* a-Hf0.55B0.45O0.944N0.554: ML-r2SCAN+rVV10 (remark: a learned potential made the glass) elastic modulus (E) 129 GPa
* a-Ge36As39Se25: ML-r2SCAN+rVV10 (remark: a learned potential made the glass) elastic modulus (E) 36.4 GPa